| crystal | symmetry | system | functional | remark | result |
|---|---|---|---|---|---|
| non-crystalline Nb$_{0.74}$Ca$_{0.26}$O$_{2.11}$ | - | - | ML-r²SCAN+rVV10 | a learned potential made the glass | formation energy -3.0 eV/atom |
| AcCl$_3$ | P4/nmm | - | ML-r²SCAN+rVV10 | without LO-TO splitting | top optical phonon 248 cm⁻¹ |
| ML PtSe$_2$/VSe$_2$ interface | - | - | ML-r²SCAN+rVV10 | - | unrelaxed work of separation 0.3 J/m² |
| non-crystalline Ti$_{0.64}$La$_{0.22}$B$_{0.08}$Nb$_{0.06}$O$_{1.88}$ | - | - | ML-r²SCAN+rVV10 | a learned potential made the glass | formation energy -3.4 eV/atom |
| Li$_2$Cd$_2$GaAlAs$_4$ | Fmmm | - | ML-r²SCAN | - | shear modulus 31 GPa |
| InP | P4/nmm | (001) facet | ML-RPBE | - | adsorption energy of O by RPBE 0.6 eV |
| RhSb/SiGe(100) | - | - | ML-r²SCAN with HSE06 band edges | this method failed a lab check | electron barrier 0.8 eV |
| amorphous Zr60Nb40 oxide | - | - | ML-r²SCAN+rVV10 | a learned potential made the glass | density 5.1 g/cm³ |
| Ba$_2$Cu$_4$Sb$_3$As | P$\bar{4}$m2 | - | ML-r²SCAN+D4 | - | shear modulus 29 GPa |
| Pt$_7$Cu/Si(110) | - | - | ML-r²SCAN with HSE06 band edges | this method failed a lab check | electron barrier 0.6 eV |
| Y5Ir4In | P4/mmm | - | ML-r²SCAN | - | shear modulus 41 GPa |
| amorphous Sb61Hf24Al15 oxide | - | - | ML-r²SCAN+rVV10 | a learned potential made the glass | density 6.3 g/cm³ |
| Ho4Sb3Po | Pmmm | - | ML-r²SCAN | - | resistivity at 300 K 24 μΩ cm |
| ML GaS/Cu(110) interface | - | - | ML-r²SCAN+rVV10 | - | unrelaxed work of separation 0.8 J/m² |
| ordered MgTe$_{0.25}$S$_{0.75}$ | P6$_3$/mmc | (20$\bar{2}$3) facet | ML-r²SCAN | - | surface energy 0.6 J/m² |
| MnCoPtGe | F$\bar{4}$3m | - | ML-r²SCAN | - | bulk modulus 183 GPa |
| amorphous In69Ag31 oxide | - | - | ML-r²SCAN | a learned potential made the glass | static dielectric constant 17 |
| Si$_{10}$H$_8$CdSb$_6$Se$_2$ | P2$_1$/c | - | ML-r²SCAN+rVV10 | - | hole mass 0.8 m_e |
| Sr$_2$GeO$_4$ | Ama2 | native oxygen interstitial | ML-HSE | further charges may be stable | transition level above valence band (0/-1) 2.8 eV |
| FeMnO$_3$ | Cc | - | ML-HSE06, on the structure from r²SCAN+U | - | electronic permittivity 6.5 |
| bilayer of ThSe$_2$Br$_2$ | - | - | ML-r²SCAN+rVV10 | this method failed a lab check | work of separation 0.22 J/m² |
| AgMn4Se8 | I-4 | (100) surface | ML-r²SCAN | - | surface energy 0.3 J/m² |
| Bi(01$\bar{1}$2) [R$\bar{3}$m] contact to MoSe$_2$(0001) [P6$_3$/mmc] | - | - | ML-r²SCAN+rVV10 with HSE06 band edges | this method failed a lab check | electron barrier 0.4 eV |
| junction between Cd$_{0.8125}$Zn$_{0.1875}$Se and Al$_{0.1875}$In$_{0.8125}$As, strained to AlSb (001) | - | - | ML-HSE06+SOC | this method failed a lab check | electron barrier from the first layer into the second -0.1 eV |